These calculated values have been blurred a little, so none is exact

approximate DFT-HSE06 run on monoclinic HfO2, nearest-neighbor N_O–Sn_Hf pair finished: transition level ε(+/2+) measured from the VBM = 1.79 eV